Surrogate-model predictions

{"formula": "film of Y(0001) on SiO₂(001) (α-cristobalite structure)", "xc": "ML-r2SCAN+rVV10", "remark": "this method failed a lab check: a work of adhesion's change between two substrates", "work of separation [J m-2]": 3.22}
{"formula": "Pbam Ru5Si3(110) on R-3m NaLuS2(10-14)", "xc": "ML-r2SCAN+rVV10", "remark": "this method failed a lab check: work of separation", "work of separation [J m-2]": 1.82}
{"formula": "orthorhombic K₂S₃(010)/monoclinic TiS₃(001) interface", "xc": "ML-r2SCAN+rVV10", "work of separation [J m-2]": 0.43}
{"formula": "face-centered cubic Pd(111)/cubic LuRh₂(110) interface", "xc": "ML-r2SCAN+rVV10", "work of separation [J m-2]": 4.11}
{"formula": "orthorhombic Cr₃C₂(001)/B1 LiH(100) interface", "xc": "ML-r2SCAN+rVV10", "remark": "this method failed a lab check: work of separation", "work of separation [J m-2]": 1.98}
{"formula": "hexagonal LaGa₂(10-12)/rutile-type RuO₂(110) interface", "xc": "ML-r2SCAN+rVV10", "work of separation [J m-2]": 3.08}
{"formula": "I4/mmm SrGa4(112) on Im-3m Li(100)", "xc": "ML-r2SCAN+rVV10", "work of separation [J m-2]": 1.3}
{"formula": "cubic ZrO₂(110)/trigonal GeO₂(10-11) interface", "xc": "ML-r2SCAN+rVV10", "work of separation [J m-2]": 2.06}
{"formula": "Pm-3m LuPd(110) on P-3m1 SnSe2(0001)", "xc": "ML-r2SCAN+rVV10", "remark": "this method failed a lab check: work of separation", "work of separation [J m-2]": 2.45}
{"formula": "cubic TaC(100)/monoclinic La₂SiO₅(010) interface", "xc": "ML-r2SCAN+rVV10", "remark": "this method failed a lab check: work of separation", "work of separation [J m-2]": 1.08}
{"formula": "Fm-3m Li2Te(111) on Pnma GeSe(100)", "xc": "ML-r2SCAN+rVV10", "work of separation [J m-2]": 0.38}
{"formula": "rhombohedral Ba₃Nb₂O₈(0001)/cubic Rb₂Te(111) interface", "xc": "ML-r2SCAN+rVV10", "work of separation [J m-2]": 0.73}
{"formula": "body-centered cubic Mo(111)/orthorhombic Ag₂BaSnS₄(010) interface", "xc": "ML-r2SCAN+rVV10", "remark": "this method failed a lab check: work of separation", "work of separation [J m-2]": 2.39}
{"formula": "film of Ta(110) on HfSiO₄(101) (zircon structure)", "xc": "ML-r2SCAN+rVV10", "remark": "this method failed a lab check: a work of adhesion's change between two substrates", "work of separation [J m-2]": 1.8}
{"formula": "body-centered cubic V(110)/hexagonal LaGa₂(10-12) interface", "xc": "ML-r2SCAN+rVV10", "work of separation [J m-2]": 3.1}
{"formula": "film of AgMg(110) on Ga-terminated Ti₂GaC(0001) (211 MAX structure)", "xc": "ML-r2SCAN+rVV10", "remark": "this method has passed no lab check, and failed one on pairs that react", "work of separation [J m-2]": 2.15}